These calculated values have been blurred a little, so none is exact.

Evaluating the shift of the electron barrier for Al substituting for Ge in plane 3 at the interface of amorphous Ti$_{0.33}$(Si,Ge)0.67 on Si$_{0.5}$Ge$_{0.5}$ (site 4, with 1 Ti, 1 Ge and 3 Si neighbors, sample 4) with approximate r2SCAN (VASP, relaxed) gives 0.63 eV.
In the approximate HSE06 + spin-orbit coupling description of As for Ge in plane 1 (site 3, with 1 Ti, 2 Ge and 1 Si as neighbours) at a contact of amorphous Ti0.33(Si,Ge)0.67 on Si0.5Ge0.5, sample 2, the shift of the electron barrier is about -0.23 eV.
In the approximate r2SCAN (VASP, relaxed) description of B for Si in plane 4 (site 3, with 4 Si as neighbours) at a contact of amorphous Ti0.50Si0.50 on Si, sample 6, the shift of the electron barrier is 0.73 eV.
The approximate r2SCAN (VASP, relaxed) result for the shift of the electron barrier of substitutional Ga on Si site 1 (2 Ge and 2 Si neighbors) in layer 3 of the a-Ti$_{0.50}$(Si,Ge)0.50/Si$_{0.5}$Ge$_{0.5}$ interface (sample 10) is 0.18 eV.
For the shift of the electron barrier of Sb_Si at the a-Ti$_{0.62}$(Si,Ge)0.38/Si$_{0.5}$Ge$_{0.5}$ contact (sample 2, plane 2, site 3, neighbors: 1 Ti, 2 Ge, 2 Si), approximate r2SCAN (Ansatz, unrelaxed) yields -0.30 eV.
Method: approximate HSE06 + spin-orbit coupling; property: shift of the electron barrier; structure: the C-for-Si substitution in layer 1 of a-Hf$_{0.50}$Si$_{0.50}$/Si interface sample 3 (site 2, NN: 3 Hf + 3 Si); value: about 0.2 eV.
In approximate HSE06 + spin-orbit coupling, the shift of the electron barrier associated with the sulfur dopant replacing silicon at site 1 of atomic plane 2 (coordinated by 4 Si) at the interface between silicon and amorphous Ti$_{0.50}$Si$_{0.50}$, sample 19 is about -0.29 eV.
At the approximate r2SCAN (VASP, relaxed, force limit: 0.01) level, the shift of the electron barrier for the tin dopant replacing silicon at film site 3, next to 5 Ti and 2 Si atoms, in sample 23 of an amorphous Ti$_{0.50}$Si$_{0.50}$ contact to silicon is about -0.01 eV.
What does approximate HSE06 (Ansatz, unrelaxed, k points: 3) give for the shift of the electron barrier of B for Si in plane 1 (site 1, with 4 Si as neighbours) at a contact of amorphous Ni0.50Si0.50 on Si, sample 3? 0.19 eV.
Our approximate HSE06 + spin-orbit coupling estimate of the shift of the electron barrier for As_Si at the a-Ti$_{0.62}$(Si,Ge)0.38/Si$_{0.5}$Ge$_{0.5}$ contact (sample 3, plane 1, site 1, neighbors: 3 Ti, 2 Ge, 1 Si) is -0.1 eV.
The approximate r2SCAN (VASP, relaxed, k points: 3) data give the shift of the electron barrier for substitutional As on Si site 23, coordinated by 7 Ti and 2 Si, on the film side of the interface between Si and amorphous Ti$_{0.50}$Si$_{0.50}$ (wide sample 7) as -0.07 eV.
Within the approximate r2SCAN (VASP, relaxed) approximation, the shift of the electron barrier for silicon contacted by amorphous Ti$_{0.50}$Si$_{0.50}$ (wide sample 1) with Sb in place of Si at site 8 of plane 5 (4 neighboring Si atoms) takes the value -0.3 eV.
The approximate r2SCAN (VASP, relaxed) value of the shift of the electron barrier for the arsenic dopant replacing silicon at site 1 of atomic plane 5 (coordinated by 4 Si) at the interface between silicon and amorphous Ti$_{0.50}$Si$_{0.50}$, sample 3 is -0.3 eV.
For the shift of the electron barrier for Se for Ge in the film (site 2, with 3 Ti, 2 Ge and 1 Si as neighbours) at a contact of amorphous Ti0.50(Si,Ge)0.50 on Si0.5Ge0.5, sample 23, the approximate r2SCAN (VASP, relaxed) value is 0.0 eV.
The approximate r2SCAN (VASP, relaxed) data give the shift of the electron barrier for the antimony dopant replacing silicon at site 1 of atomic plane 4 (coordinated by 4 Si) at the interface between silicon and amorphous Ti$_{0.50}$Si$_{0.50}$, sample 9 as about -0.34 eV.
